Estimated by a model fitted to DFT

At the ML-estimated r2SCAN+rVV10 level, R-3m PdCoO2(01-15) on I4/mmm Ba2ZrS4(001) (remark: this method failed a lab check: work of separation) shows a work of separation of 1.4 J/m². At the ML-estimated r2SCAN+rVV10 level, the cubic LiZn(110)/CrSi2-type NbGe₂(10-10) interface shows a work of separation of 2.1 J/m². At the ML-estimated r2SCAN+rVV10 level, the hexagonal YSi₂(10-10)/tetragonal Ti₅Te₄(100) interface shows a work of separation of 0.5 J/m². According to ML-estimated r2SCAN+rVV10, the CsCl-type ErMg(110)/hexagonal NbN(10-10) interface has a work of separation of 3.3 J/m². According to ML-estimated r2SCAN+rVV10, Mg(0001) on W2B(101) (CuAl2 structure) (remark: this method has passed no lab check, and failed one on pairs that react) has a work of separation of 2.8 J/m². According to ML-estimated r2SCAN+rVV10, the orthorhombic Ta₅B₆(010)/tetragonal TiAl(110) interface has a work of separation of 4.5 J/m². According to ML-estimated r2SCAN+rVV10, Pm-3m FeNi3(111) on P41212 SiO2(101) (remark: this method failed a lab check: work of separation) has a work of separation of 2 J/m². At the ML-estimated r2SCAN+rVV10 level, the hexagonal LaCu₂(0001)/cubic Ba₂MgWO₆(111) interface (remark: this method failed a lab check: work of separation) shows a work of separation of 1.6 J/m². According to ML-estimated r2SCAN+rVV10, the fcc Cu(111)/tetragonal FeNi(100) interface has a work of separation of 3.7 J/m². At the ML-estimated r2SCAN+rVV10 level, Pm-3m MgAg(111) on P-3m1 Sc2C(01-11) shows a work of separation of 1.9 J/m². According to ML-estimated r2SCAN+rVV10, the hexagonal TiB₂(10-11)/rhombohedral RbSmSe₂(0001) interface (remark: this method failed a lab check: work of separation) has a work of separation of 0.4 J/m². According to ML-estimated r2SCAN+rVV10, I4/mmm TiAl3(101) on Cmc21 K2Se3(110) (remark: this method failed a lab check: work of separation) has a work of separation of 1.8 J/m². At the ML-estimated r2SCAN+rVV10 level, the 3C-Ag(111)/tetragonal SrAu₂O₄(110) interface (remark: this method failed a lab check: work of separation) shows a work of separation of 1.6 J/m². At the ML-estimated r2SCAN+rVV10 level, F-43m BN(111)B on R-3c NdAlO3(0001) shows a work of separation of 2.7 J/m². According to ML-estimated r2SCAN+rVV10, the monoclinic TaSb₂(001)/SiO₂(110) [I-42d] interface (remark: this method failed a lab check: work of separation) has a work of separation of 2 J/m². According to ML-estimated r2SCAN+rVV10, Os(0001)/rutile-structured SiO₂(100) (remark: this method failed a lab check: a work of adhesion's change between two substrates) has a work of separation of 0.5 J/m².